- Ag5PO4F2 (Amm2): ML-DFT (r2SCAN) pressure derivative of the band gap -1 meV/GPa
- HfRhGa2 (Pnma): ML-DFT (r2SCAN) reflectance (λ = 450 nm) 50 %